Learned estimates of DFT results for possibly hypothetical materials:

amorphous Fe$_{88}$P$_9$Ga$_3$ / ML-DFT (r2SCAN) (remark: a learned potential made the glass) / avg. bond length 2.583 Å
amorphous ZnO-GeO$_2$ (molar ratio 60:40) / ML-r²SCAN+rVV10 (remark: a learned potential made the glass) / avg. bond length 1.910 Å
amorphous Zr$_{74}$Nb$_{19}$B$_7$ / ML-DFT (r2SCAN) (remark: a learned potential made the glass) / avg. bond length 3.120 Å
amorphous Sb$_{46}$S$_{42}$Se$_8$Ge$_4$ / ML-r²SCAN+rVV10 (remark: a learned potential made the glass) / avg. bond length 2.569 Å
amorphous Co$_{85}$B$_{13}$W$_2$ / ML-DFT (r2SCAN) (remark: a learned potential made the glass) / avg. bond length 2.446 Å
amorphous Te$_{85}$Sb$_8$Si$_7$ / ML-r²SCAN+rVV10 (remark: a learned potential made the glass) / avg. bond length 2.793 Å
amorphous SiO$_2$-La$_2$O$_3$-HfO$_2$ (molar ratio 73.2:9.3:17.5) / ML-r²SCAN+rVV10 (remark: a learned potential made the glass) / avg. bond length 1.931 Å
amorphous P$_2$O$_5$-ZrO$_2$-Ta$_2$O$_5$-Al$_2$O$_3$ (molar ratio 45.8:30.5:14.4:9.3) / ML-r²SCAN+rVV10 (remark: a learned potential made the glass) / avg. bond length 1.788 Å
amorphous H$_5$Si$_{95}$ (2.149 g/cm3) / ML-r²SCAN+rVV10 (remark: a learned potential made the glass) / avg. bond length 2.370 Å
amorphous Ta$_2$O$_5$-PbO-Nb$_2$O$_5$ (molar ratio 34.5:59.2:6.3) / ML-r²SCAN+rVV10 (remark: a learned potential made the glass) / avg. bond length 2.201 Å
amorphous SiO$_2$-Na$_2$O (molar ratio 83.7:16.3) / ML-r²SCAN+rVV10 (remark: a learned potential made the glass) / avg. bond length 1.884 Å
amorphous Al$_{44}$Ga$_{30}$Te$_{26}$ / ML-r²SCAN+rVV10 (remark: a learned potential made the glass) / avg. bond length 2.576 Å
amorphous Se$_{49}$W$_{31}$Te$_{20}$ / ML-r²SCAN+rVV10 (remark: a learned potential made the glass) / avg. bond length 2.541 Å
amorphous Si51Zr25Al24 oxynitride with 68% N / ML-r²SCAN+rVV10 (remark: a learned potential made the glass) / avg. bond length 1.908 Å
amorphous TiO$_2$-ZrO$_2$-La$_2$O$_3$ (molar ratio 56.5:38.7:4.7) / ML-r²SCAN+rVV10 (remark: a learned potential made the glass) / avg. bond length 2.088 Å
amorphous SiO$_2$-Ta$_2$O$_5$-HfO$_2$ (molar ratio 55.2:14.9:29.9) / ML-r²SCAN+rVV10 (remark: a learned potential made the glass) / avg. bond length 1.852 Å
amorphous Ge27P14Te31S28 / ML-r²SCAN+rVV10 (remark: a learned potential made the glass) / avg. bond length 2.423 Å
amorphous Ca$_{46}$Se$_{23}$S$_{16}$Ag$_{15}$ / ML-r²SCAN+rVV10 (remark: a learned potential made the glass) / avg. bond length 2.834 Å
amorphous N$_{33}$H$_{32}$S$_{19}$C$_{16}$ (2.621 g/cm3) / ML-r²SCAN+rVV10 (remark: a learned potential made the glass) / avg. bond length 1.675 Å
amorphous Zr87Hf13 oxynitride with 16% N / ML-r²SCAN+rVV10 (remark: a learned potential made the glass) / avg. bond length 2.142 Å
amorphous Ni58P25N13Co4 / ML-DFT (r2SCAN) (remark: a learned potential made the glass) / avg. bond length 2.383 Å
amorphous Hf$_{0.78}$La$_{0.22}$O$_{0.76}$N$_{0.76}$ / ML-r²SCAN+rVV10 (remark: a learned potential made the glass) / avg. bond length 2.229 Å
amorphous Te$_{59}$Ag$_{23}$Se$_{18}$ / ML-r²SCAN+rVV10 (remark: a learned potential made the glass) / avg. bond length 2.815 Å
amorphous Y$_{0.81}$Ta$_{0.19}$O$_{0.71}$N$_{0.65}$ / ML-r²SCAN+rVV10 (remark: a learned potential made the glass) / avg. bond length 2.269 Å